Machine-learning estimates, not calculations

formula & functional & remark & ideal work of separation (W$_{sep}$) [J/m^2] \\
\hline
YH$_{2}$(110) on fcc Co(111) & ML-r²SCAN+rVV10 & - & 2.12 \\
Cd(0001) on 4H SiC(0001)A & ML-r²SCAN+rVV10 & this method failed a lab check: work of separation & 1.97 \\
Nb$_{3}$Sn(110) on NbB$_{2}$(10-11) & ML-r²SCAN+rVV10 & - & 4.38 \\
TmNiSb(110) on AgAlTe$_{2}$(110) & ML-r²SCAN+rVV10 & - & 1.53 \\
Pm-3m TiTc(100) on Fm-3m Fe3Al(100) & ML-r²SCAN+rVV10 & - & 5.31 \\
Mo$_{2}$N(001) on NbGa$_{3}$(001) & ML-r²SCAN+rVV10 & - & 3.16 \\
R-3m Pt3Te4(0001) on R32 Ga7Te10(01-12) & ML-r²SCAN+rVV10 & this method failed a lab check: work of separation & 0.39 \\
Cr$_{3}$C$_{2}$(001) on PdS$_{2}$(001) & ML-r²SCAN+rVV10 & this method failed a lab check: work of separation & 2.42 \\
Ru$_{2}$B$_{3}$(10-12) on Mo$_{2}$GaC(10-10) & ML-r²SCAN+rVV10 & - & 4.28 \\
Fm-3m NaI(110) on P63mc BeO(11-20) & ML-r²SCAN+rVV10 & - & 0.3 \\
CuSe$_{2}$(010) on Te$_{2}$SO$_{7}$(010) & ML-r²SCAN+rVV10 & this method failed a lab check: work of separation & 0.09 \\
La$_{2}$O$_{2}$S(01-11) on ZnGa$_{2}$Se$_{4}$(001) & ML-r²SCAN+rVV10 & - & 1.02 \\